Crystal & Symmetry & Case & Method & Result \\
\hline
monoclinic Mn(NH$_3$)$_2$Br$_2$ & C2/m, No. 12 & - & ML-r2SCAN+U+rVV10 & magnetic ordering temperature in the mean-field approximation 12.9 K \\
V3Cu10SnP7 & P2/m & - & ML-r2SCAN+rVV10 & SOC-corrected cohesive energy 4.27 eV/atom \\
La3Y3AlPt2 & Cmmm & - & ML-DFT-r2SCAN & plasmonic quality factor −ε$_1$/ε$_2$ at 633 nm 0.31 \\
tetragonal Ti-Co compound Ti$_2$Co$_3$ & I4/mmm, No. 139 & - & ML-DFT-r2SCAN & spin polarisation of the current 48 % \\
monoclinic beryllium chromium tantalum nitride (Be$_2$CrTaN$_4$) & P2/m, No. 10 & neutral Cr-site vacancy (V$_{Cr}$), μ_Cr at the Cr-rich limit & ML-DFT-r2SCAN & formation energy before relaxation 7.3 eV \\
Tl5MnCl8 & P-1 & - & ML-r2SCAN+U+rVV10 & crystallographic density D$_x$ 5.53 g/cm^3 \\
AuNiCuGe5 & C2/m & - & ML-DFT-r2SCAN & ρ × λ (best axis) 11.6 ×10⁻¹⁶ Ω m² \\
trigonal K$_2$MgCu$_2$H$_6$Au & P3$_1$21, No. 152 & - & ML-DFT-r2SCAN & effective mass of conduction electrons within the a–b plane 0.67 m_e \\
TcMn2B & P21/m & - & ML-DFT-r2SCAN & magnitude of the spin polarisation of the Fermi-level density of states 0.1 % \\
tetragonal lanthanum cobalt copper germanide (LaCoCuGe$_2$) & I-4m2, No. 119 & - & ML-DFT-r2SCAN & spin polarisation at the Fermi level -7 % \\
triclinic C$_8$H$_{15}$ClN$_4$O$_3$ & P-1, No. 2 & - & ML-r2SCAN + spin-orbit coupling & magnitude of the conduction-band spin splitting 0.0 meV \\
Ca12Y6Ga5Si3N10 & Amm2 & - & ML-DFT-r2SCAN & Debye temperature 473 K \\
monoclinic Mg-Ga-Bi compound MgGa$_2$Bi$_2$ & Cm, No. 8 & - & ML-r2SCAN+rVV10 & energy of formation including the spin-orbit interaction 0.00 eV/atom \\
rhombohedral ordered TiSb$_{0.5}$P$_{0.5}$ & R3m, No. 160 & - & ML-DFT-r2SCAN & imaginary dielectric function ε$_2$ (interband only) at 2 eV 18.6 \\
Ba3V2CoSe7 & Fm-3m & - & ML-DFT-r2SCAN & energy of the lowest plasmon mode 14.5 eV \\
hexagonal CaScAg$_4$As$_2$Au & P6/mmm, No. 191 & - & ML-DFT-r2SCAN & imaginary dielectric function ε$_2$ (interband only) at 0.5 eV 12.2 \\
LiSn2O3(OH)3 & Pnma & - & ML-r2SCAN+rVV10 shifted to the HSE06 gap & birefringence Δn at long wavelengths 0.033 \\
Mg2Sn2Zn & P21/m & - & ML-r2SCAN+rVV10 & density of states at the Fermi level 0.321 per eV per atom \\
orthorhombic Zr$_4$H$_4$N$_2$O$_{10}$V$_4$Zn & Cmcm, No. 63 & - & ML-r2SCAN+rVV10 & energy separation to the next valence band of the same spin 0.005 eV \\
monoclinic barium lanthanum indium selenide (Ba$_2$LaInSe$_4$) & P2/m, No. 10 & - & ML-r2SCAN+rVV10 & ratio of bulk to shear moduli (K/G) 1.92 \\
orthorhombic Mg-Ni-Au compound Mg$_5$Ni$_6$Au & Immm, No. 71 & - & ML-DFT-r2SCAN & imaginary dielectric function ε$_2$ (interband only) at 2 eV 13.0 \\
monoclinic Y$_6$Rb$_2$AsSe$_3$ & C2/m, No. 12 & - & ML-r2SCAN+rVV10 & min. plasma freq. 1.21 eV \\
Rh2Au3 & C2/m & - & ML-DFT-r2SCAN & energy of formation including the spin-orbit interaction 0.08 eV/atom \\
Lu4CdIr6Pt2 & P21/c & - & ML-DFT-r2SCAN & total density of states (TDOS) at E$_F$ 0.60 per eV per atom \\